Every entry in this file is a machine-learned estimate of what the listed functional would return, not a calculated or measured result. Some random noise has been added.

If estimated HSE06 is used for Ge containing an interstitial Ag atom attached to a single Ga2V defect (remark: all defects neutral), the resulting interstitial trapping energy is about 3.7 eV.
Applied to Ru(0001) bonded to B-type pentoxide-type Nb2O5(111) with 11.9 atoms/nm² of Cr in between (remark: this method failed a lab check: a work of adhesion's change between two substrates), estimated r2SCAN+rVV10 gives the film-substrate work of separation (including relaxation, with the impurity remaining on the surface where it is more stable) as about 2.9 J/m².
What does estimated HSE06 give for the pairwise binding energy of one Hf atom in place of a host Ti atom directly beside a single Ca atom replacing Sr in tetragonal SrTiO3 (remark: all defects neutral)? about 0.4 eV.
Based on estimated HSE06, the association energy (energy released on pairing, with all species neutral) for a defect pair in InGaAs2 (P-4m2) with interstitial vanadium next to the Zr_i defect is estimated at 1.1 eV.
Note on the Ta_i defect next to Sn substituting for Mo in bulk 2H-MoS2 (remark: all defects neutral): pair binding energy with estimated HSE06 is 1.55 eV.
Estimated neutral binding energy (referenced to the two isolated neutral defects, positive if pairing is favoured) for a complex of the Cu_i defect and Zr occupying one B site at nearest-neighbour separation in zinc-blende BAs (estimated HSE06): 1.1 eV.
Going by estimated r2SCAN, the impurity-modified work of separation for an interface holding 11.8 atoms/nm² of P between Au(001) and rutile-type IrO2(100) (remark: not checked against measurements) should be 0.85 J/m2.
System: a pair of adjacent defects in SiGe comprising Mn at an interstitial site and Se occupying one Ge site; functional: estimated HSE06; binding energy (drop in energy from two distant neutral defects to one neutral pair): about 0.91 eV.
